Crystal  Space group  Theory  Remark  Result
RbVGeSeS<sub>3</sub>  No. 25  ML-HSE06  -  predicted bandgap 1.7 eV
BeLa<sub>3</sub>As<sub>3</sub>S(010)  No. 31  ML-r2SCAN  -  ionization energy 4.1 eV
2L-GaPbS  -  ML-r2SCAN+rVV10  this method failed a lab check  interlayer separation energy 0.29 J m-2
Sc<sub>3</sub>PbTe  No. 129  ML-r2SCAN  -  predicted bandgap 0.0 eV
Li<sub>5</sub>V<sub>4</sub>B<sub>10</sub>F<sub>2</sub>  No. 166  ML-r2SCAN  -  plasma frequency 2.4 eV
amorphous Zr97Nb3 oxide  -  ML-r2SCAN+rVV10  a learned potential made the glass  energy of formation -3.6 eV per atom
Au2SbS2  C2/m  ML-G0W0 with spin-orbit coupling  -  predicted bandgap 1.6 eV
C<sub>17</sub>H<sub>14</sub>BOAs  No. 2  ML-HSE06  -  predicted bandgap 3.9 eV